ML estimates for real and hypothetical materials:

According to ML-HSE06 with spin–orbit coupling, a ZnSe/Ga0.75In0.25P heterostructure, coherently strained to (001)-oriented GaAs (remark: this method failed a lab check) has a hole barrier from the first layer into the second of -0.49 eV. At the ML model of a dielectric-dependent hybrid with spin–orbit coupling level, a PbSn0.25Hf0.75O3/KTaO3 heterostructure, coherently strained to (001)-oriented SrZrO3 (remark: this method failed a lab check) shows an electron barrier from the first layer into the second of -0.48 eV. According to ML-r2SCAN+rVV10, amorphous SiAlON (28.6 at.% Si, 12.9 at.% Al, 22.2 at.% O and 36.3 at.% N) (remark: a learned potential made the glass) has a formation energy of -1.80 eV/atom. According to ML-HSE, Sn4Tl3CsS6 (Pmma) has a predicted band gap of 1.28 eV. At the ML-r²SCAN level, the (100) face of BiCdAu (F-43m) shows a surface energy of 0.53 J/m2. At the ML-r²SCAN level, K3DyGe3O10H2 (Pnma) (remark: 4f levels left out) shows a predicted band gap of 4.31 eV. According to ML-HSE, C_P in AgP15 (P-1) (remark: further charges may be stable) has a transition level above valence band (0/-1) of 0.54 eV. According to ML-r2SCAN+D3, amorphous Ge–Te–O (11 at.% Ge, 30 at.% Te and 59 at.% O) (remark: a learned potential made the glass) has a formation energy of -1.25 eV/atom. According to ML-r2SCAN+rVV10, the RhSi(100)/TaBO4(110) interface (remark: this method failed a lab check) has a work of separation of 0.88 J/m². According to ML-r²SCAN, amorphous Si0.933N0.067:H (25 at.% H, mass density 2.162 g cm⁻³) (remark: a learned potential made the glass) has a static dielectric constant of 13.3. At the ML-r²SCAN level, an isolated Hf solute atom in bcc Nb shows a heat of solution from its element of 0.28 eV. At the ML-HSE06 with spin–orbit coupling level, an Al0.1875Ga0.8125P0.5625Sb0.4375/In0.125Al0.875As0.375Sb0.625 heterostructure, coherently strained to (001)-oriented ZnTe (remark: this method failed a lab check) shows an electron barrier from the first layer into the second of 0.49 eV. According to ML-r2SCAN+rVV10, BaSnSb3I6F24 (C2/c) has an energy of formation of -2.22 eV/atom. At the ML model of the study of adsorption in HSE06+D4 (starting from r2SCAN+rVV10's structures) level, the (111) face of Au14BiCu2MgSr2 (C2/m) shows an adsorption energy of S by HSE06+D4 of -1.23 eV. According to ML-r²SCAN, Hf6CsO2N7 (C2/m) (evaluated at temperature T = 300 K) has an isotopically pure lattice thermal conductivity of 6.5 W/(m K). According to ML-r²SCAN, an amorphous SiO2/HfO2 stack with an oxide layer whose cations are 75% gallium and 25% thallium (remark: a learned potential made the glass; this method failed a lab check; the HfO2 is largely crystalline) has a threshold shift of -0.350 V. According to ML-r2SCAN with HSE06's shift, amorphous SiBON (32.8 at.% Si, 5.8 at.% B, 35.6 at.% O and 25.8 at.% N) (remark: a learned potential made the glass; this method failed a lab check) has a predicted Tauc gap of 5.21 eV. According to ML-r2SCAN+rVV10, La(111) on Ti-ended Ti3AlC2(0001) (312 MAX structure) (remark: this method failed a lab check) has a work of separation of 2.76 J/m². According to ML-r2SCAN+rVV10, ordered BaTe0.5S0.5 (Pmmn) has a predicted band gap of 1.93 eV. According to ML-r2SCAN+rVV10, amorphous N75Al17Ta8 oxide (remark: a learned potential made the glass) has a density of 3.60 g/cm³. According to ML-r2SCAN+rVV10 with HSE06 band edges, Ni_Cu in MgCu2GeTe4 (I-42m) (in the growth limit that most favours this defect) (remark: further charges may be stable) has a formation energy with Fermi level in mid gap of 0.87 eV. At the ML-r2SCAN+rVV10 with HSE06 band edges level, a film of MgAl2O4(110) on LiC(011) shows a valence offset (film less substrate) of -0.84 eV. At the ML-r2SCAN+D3 level, amorphous Si–Sb–Se–S (8 at.% Si, 35 at.% Sb, 43 at.% Se and 14 at.% S) (remark: a learned potential made the glass) shows a formation energy of -0.24 eV/atom. At the ML-r²SCAN level, the (10-14) surface of CsLi(NO3)2 (R-3) shows an ionization energy of 6.40 eV.